KPO3NH3 (P6_3), vacancy on the H sublattice
functional: ML-HSE06
remark: further charges may be stable
(0/-) thermodynamic transition level above the valence band edge: 2.18 eV

Ag2ZnGeSe2O2 (P1), N substitutional on O
functional: ML-r2SCAN with HSE06 band edges
remark: further charges may be stable
(0/-) thermodynamic transition level above the valence band edge: 0.60 eV

Ba2GeAs2 (C2/c), Al substitutional on Ge
functional: ML-r2SCAN+rVV10 with HSE06 band edges
remark: further charges may be stable
(0/-) thermodynamic transition level above the valence band edge: 0.28 eV

Mg5Te4Se (I4/mmm), H interstitial
functional: ML-DD-RSH-CAM
remark: further charges may be stable
(0/-) thermodynamic transition level above the valence band edge: 1.05 eV

Hg2TiO4 (C2/c), N substitutional on O
functional: ML-HSE06
remark: further charges may be stable
(0/-) thermodynamic transition level above the valence band edge: 1.38 eV

Mg16ZrTi7O32 (C2), vacancy on the O sublattice
functional: ML-r2SCAN with HSE06 band edges
remark: further charges may be stable
(0/-) thermodynamic transition level above the valence band edge: 4.79 eV

HfTiO4 (P2/c), H interstitial
functional: ML-DD-RSH-CAM
remark: further charges may be stable
(0/-) thermodynamic transition level above the valence band edge: 5.05 eV

Bi7Ta3O18 (P1), W substitutional on Ta
functional: ML-DD-RSH-CAM
remark: further charges may be stable
(0/-) thermodynamic transition level above the valence band edge: 3.78 eV

CdZnSiSe4 (I-4), Si-on-Zn antisite
functional: ML-HSE06
remark: further charges may be stable
(0/-) thermodynamic transition level above the valence band edge: 2.60 eV

In7AlP8 (F-43m), S substitutional on P
functional: ML-r2SCAN+rVV10 with HSE06 band edges
remark: further charges may be stable
(0/-) thermodynamic transition level above the valence band edge: 1.87 eV

LaBiSbO6 (Cmc2_1), Co substitutional on O
functional: ML-HSE06
remark: further charges may be stable
(0/-) thermodynamic transition level above the valence band edge: 1.51 eV

HfNBr (R-3m), Al substitutional on Hf
functional: ML-HSE06
remark: further charges may be stable
(0/-) thermodynamic transition level above the valence band edge: 0.34 eV